CoHfAs [Pnma, orthorhombic], (112) face by ML-DFT-r2SCAN => surface energy per unit area 1.67 J/m^2
V4ScSi3 [Amm2, orthorhombic], (001) face by ML-DFT-r2SCAN => surface energy per unit area 2.05 J/m^2
K2Ga4O7 [P-31m], (0001) surface by ML-r2SCAN+rVV10 => surface energy per unit area 1.05 J/m^2
FrYTe2 [R-3m], (10-14) surface by ML-r2SCAN+rVV10 => surface energy per unit area 0.35 J/m^2